Machine-learning estimates, not calculations

TaN-terminated TaN(0001) (ε-TaN type)/Li(110) interface
functional: surrogate r2SCAN+rVV10
remark: this method has passed no lab check, and failed one on pairs that react
work of separation (WoS): 2.86 J m-2

film of tetragonal BiOCl(001) on orthorhombic CaZrO3(001)
functional: surrogate r2SCAN+rVV10
work of interfacial separation: 0.47 J m-2

film of D03 LaMg3(110) on cubic LiBr(110)
functional: surrogate r2SCAN+rVV10
remark: this method failed a lab check: work of separation
work of interfacial separation: 0.48 J m-2

I4/mcm V5Si3(101) on P63/mmc Ti3SiC2(0001)
functional: surrogate r2SCAN+rVV10
work of interfacial separation: 4.3 J m-2

Pnma Pt2Ge3(201) on Fm-3m Rb2PtCl6(100)
functional: surrogate r2SCAN+rVV10
remark: this method failed a lab check: work of separation
work of interfacial separation: 0.33 J m-2

Pt(001) on HfN(001) (rock salt structure)
functional: surrogate r2SCAN+rVV10
remark: this method has passed no lab check, and failed one on pairs that react
work of separation (WoS): 4.62 J m-2

film of cubic MgTe2(100) on orthorhombic K2PtS2(001)
functional: surrogate r2SCAN+rVV10
work of interfacial separation: 0.32 J m-2

film of hexagonal Ru(0001) on hexagonal CuAlO2(11-20)
functional: surrogate r2SCAN+rVV10
remark: this method failed a lab check: work of separation
work of interfacial separation: 1.84 J m-2

film of B2 HoRh(110) on tetragonal CuBSe2(110)
functional: surrogate r2SCAN+rVV10
remark: this method failed a lab check: work of separation
work of interfacial separation: 1.74 J m-2

film of hexagonal PtSb(10-10) on cubic NiAl(110)
functional: surrogate r2SCAN+rVV10
work of interfacial separation: 2.19 J m-2

film of L12 Ni3Si(110) on tetragonal TiAl3(112)
functional: surrogate r2SCAN+rVV10
work of interfacial separation: 4.56 J m-2

film of hexagonal Ti(0001) on C15 HfMo2(100)
functional: surrogate r2SCAN+rVV10
work of interfacial separation: 5.06 J m-2